Approximate values from a learned model for known or invented materials

Calculations on tetragonal Mg2NF(001) grown on cubic GaAs(111)B, lattice match 2 with ML-r²SCAN+rVV10 with HSE06 band edges yield an Ev(Mg2NF) - Ev(GaAs) of -1.52 eV.

Calculations on monoclinic SrSiO3(11-1) grown on HfO2(110) (Pca21) with ML-r²SCAN+rVV10 with HSE06 band edges yield an Ev(SrSiO3) - Ev(HfO2) of -0.86 eV.

With ML-r²SCAN+rVV10 with HSE06 band edges, we obtain for orthorhombic Ag2GeS3(100) grown on tetragonal MnF2(100) an Ev(Ag2GeS3) - Ev(MnF2) of 1.02 eV.

With ML-r²SCAN+rVV10 with HSE06 band edges, we obtain for monoclinic ZrSe3(001) grown on orthorhombic Ag2GeS3(100) an Ev(ZrSe3) - Ev(Ag2GeS3) of 0.19 eV.

Calculations on cubic Cs2PtCl6(100) grown on rhombohedral NaLuS2(0001), lattice match 2 with ML-r²SCAN+rVV10 with HSE06 band edges yield an Ev(Cs2PtCl6) - Ev(NaLuS2) of -2.02 eV.

With ML-r²SCAN+rVV10 with HSE06 band edges, we obtain for tetragonal Ga2AsP(112) [zincblende (110)] grown on rhombohedral NaN3(01-12) an Ev(Ga2AsP) - Ev(NaN3) of 2.52 eV.

With ML-r²SCAN+rVV10 with HSE06 band edges, we obtain for Fm-3m NaI(100) on P-3m1 HfS2(0001) an Ev(NaI) - Ev(HfS2) of 0.74 eV.

Calculations on tetragonal AgLaOS(001) grown on tetragonal HfGeO4(112) with ML-r²SCAN+rVV10 with HSE06 band edges yield an Ev(AgLaOS) - Ev(HfGeO4) of 3.01 eV.

With ML-r²SCAN+rVV10 with HSE06 band edges, we obtain for rhombohedral Cr2O3(01-12) grown on orthorhombic Rh2O3(100) an Ev(Cr2O3) - Ev(Rh2O3) of -0.75 eV.

Calculations on orthorhombic CuSbS2(001) grown on SiO2(100) (P41212) with ML-r²SCAN+rVV10 with HSE06 band edges yield an Ev(CuSbS2) - Ev(SiO2) of 3.42 eV.

With ML-r²SCAN+rVV10 with HSE06 band edges, we obtain for tetragonal SnO(001) grown on tetragonal PdS(110) an Ev(SnO) - Ev(PdS) of 0.82 eV.

Calculations on monoclinic Nb2O5(100) grown on cubic CdTe(110) with ML-r²SCAN+rVV10 with HSE06 band edges yield an Ev(Nb2O5) - Ev(CdTe) of -3.10 eV.

With ML-r²SCAN+rVV10 with HSE06 band edges, we obtain for Pnma GaO2H(100) on F-43m TaRuSb(110), fit 2 an Ev(GaO2H) - Ev(TaRuSb) of -4.17 eV.

With ML-r²SCAN+rVV10 with HSE06 band edges, we obtain for orthorhombic PtGeSe(010) grown on tetragonal InGaAs2(100) [zincblende (110)] an Ev(PtGeSe) - Ev(InGaAs2) of -0.26 eV.

With ML-r²SCAN+rVV10 with HSE06 band edges, we obtain for Fm-3m GeTe(110) on P4mm PbTiO3(100) an Ev(GeTe) - Ev(PbTiO3) of 2.11 eV.

Calculations on tetragonal Ba2CaWO6(101) grown on orthorhombic BaTiO3(100) with ML-r²SCAN+rVV10 with HSE06 band edges yield an Ev(Ba2CaWO6) - Ev(BaTiO3) of 0.20 eV.

Calculations on orthorhombic ZnSiN2(010) grown on rhombohedral NiCl2(0001) with ML-r²SCAN+rVV10 with HSE06 band edges yield an Ev(ZnSiN2) - Ev(NiCl2) of 1.09 eV.

Calculations on cubic KMgF3(110) grown on hexagonal GaN(10-10) with ML-r²SCAN+rVV10 with HSE06 band edges yield an Ev(KMgF3) - Ev(GaN) of -4.81 eV.

With ML-r²SCAN+rVV10 with HSE06 band edges, we obtain for monoclinic Ga4GeO8(001) grown on tetragonal AlInAs2(100) [zincblende (110)] an Ev(Ga4GeO8) - Ev(AlInAs2) of -3.07 eV.

Calculations on tetragonal PdSe(001) grown on rhombohedral CuCrO2(1-102) with ML-r²SCAN+rVV10 with HSE06 band edges yield an Ev(PdSe) - Ev(CuCrO2) of 0.50 eV.

Calculations on tetragonal MgGeP2(101) grown on cubic BeS(110), lattice match 2 with ML-r²SCAN+rVV10 with HSE06 band edges yield an Ev(MgGeP2) - Ev(BeS) of 1.61 eV.

With ML-r²SCAN+rVV10 with HSE06 band edges, we obtain for cubic KTaO3(110) grown on tetragonal MgV2O6(101) an Ev(KTaO3) - Ev(MgV2O6) of -0.57 eV.

With ML-r²SCAN+rVV10 with HSE06 band edges, we obtain for cubic Ca3BiN(110) grown on tetragonal SnO2(101) an Ev(Ca3BiN) - Ev(SnO2) of 3.53 eV.

With ML-r²SCAN+rVV10 with HSE06 band edges, we obtain for monoclinic Zn2V2O7(110) grown on cubic RbCl(100), lattice match 2 an Ev(Zn2V2O7) - Ev(RbCl) of -0.36 eV.